Estimated by a model fitted to DFT

Formula & Functional & Remark & Work of separation [J/m²] \\
\hline
Pnna BiTaO4(010) on Fm-3m Mg2Sn(111) & surrogate r2SCAN+rVV10 & - & 1.27 \\
LuPd (110)/TiN (100) interface & surrogate r2SCAN+rVV10 & - & 1.81 \\
RuB$_2$ (100)/LaZn (111) interface & surrogate r2SCAN+rVV10 & - & 3.13 \\
Ta$_2$C (0001)/SrF$_2$ (111) interface & surrogate r2SCAN+rVV10 & this method failed a lab check: work of separation & 0.64 \\
CuPd(110) on NaTaO3(010) (orthorhombic perovskite structure) & surrogate r2SCAN+rVV10 & this method failed a lab check: a work of adhesion's change between two substrates & 0.73 \\
SrZnO$_2$ (001)/Ba$_2$NF (0001) interface & surrogate r2SCAN+rVV10 & - & 1.34 \\
Cu$_3$Au (111)/TaRu (110) interface & surrogate r2SCAN+rVV10 & - & 3.8 \\
PrB$_6$ (111)/V$_3$Ge (111) interface & surrogate r2SCAN+rVV10 & - & 3.21 \\